Surrogate-model predictions

ML-r²SCAN+rVV10 predicts that the interface between Al3Sc(111) and BaF2(111) (remark: this method failed a lab check: a work of adhesion's change between two substrates) has an ideal work of separation (W_sep) of 0.6 J m⁻².

ML-r²SCAN+rVV10 gives Cmce P(010) grown on P-4m2 AlGaAs2(100) [zincblende (110)] a separation work of 0.2 J m⁻².

ML-r²SCAN+rVV10 predicts that I4/mmm NbPd3(101) grown on Fd-3m ZrW2(111) has a separation work of 5.5 J m⁻².

ML-r²SCAN+rVV10 predicts that P6/mmm YB2(11-20) on Fm-3m Pt(110) has a separation work of 5.4 J m⁻².

ML-r²SCAN+rVV10 gives Fd-3m LaNi2(111) grown on P6/mmm SrAg5(0001) a separation work of 2.1 J m⁻².

ML-r²SCAN+rVV10 predicts that P6_3/mmc Mg(0001) grown on Fm-3m LiBr(100) (remark: this method failed a lab check: work of separation) has a separation work of 0.2 J m⁻².

ML-r²SCAN+rVV10 gives C2/m Ni3Sn4(001) grown on Fm-3m NaBr(100) (remark: this method failed a lab check: work of separation) a separation work of 0.4 J m⁻².

ML-r²SCAN+rVV10 predicts that I4/m Ti4O5(100) grown on Fm-3m NdTe(100) has a separation work of 1.6 J m⁻².

ML-r²SCAN+rVV10 gives P6_3/mmc Na3P(0001) grown on R-3c InF3(0001) a separation work of 2 J m⁻².

ML-r²SCAN+rVV10 predicts that P6/mmm YGa2(0001) grown on P-6m2 LiPd(0001) has a separation work of 3.4 J m⁻².

ML-r²SCAN+rVV10 gives I4_1/amd Mo2N(101) grown on R-3m RbHoO2(10-14) (remark: this method failed a lab check: work of separation) a separation work of 1.7 J m⁻².

ML-r²SCAN+rVV10 gives Cr(110) on NiSi2(111) (fluorite structure) (remark: this method has passed no lab check, and failed one on pairs that react) an ideal work of separation (W_sep) of 3.5 J m⁻².

ML-r²SCAN+rVV10 predicts that I4_1/amd Mo2N(001) grown on Pnnm CuSe2(101) has a separation work of 2.5 J m⁻².

ML-r²SCAN+rVV10 gives Pm-3m Sc3InN(100) grown on I4_1md NbAs(001) a separation work of 3 J m⁻².

ML-r²SCAN+rVV10 gives P2/c GdTaO4(001) grown on Cm InGa3N4(010) [wurtzite (11-20)] a separation work of 2.3 J m⁻².

ML-r²SCAN+rVV10 gives I4/mcm Ta2B(001) grown on Fm-3m NaBr(100) (remark: this method failed a lab check: work of separation) a separation work of 0.5 J m⁻².